ML-DD-RSH-CAM predicts that a Li_Zn center in SrZnRhF8 (space group Cmc2_1) (remark: further charges may be stable) has a transition level above valence band (0/-1) of 2.61 eV. ML-r²SCAN predicts that ZrO2 with a Cd3Al metal gate (remark: a learned potential made the glass; this method failed a lab check) has an effective work function of 3.74 eV. ML-r²SCAN predicts that the (131) surface of LuSbIrPt3 (space group Amm2) has a surface energy of 1.38 J/m2. ML-r²SCAN predicts that amorphous As33S53Se14 (remark: a learned potential made the glass) has a static dielectric constant of 8.6.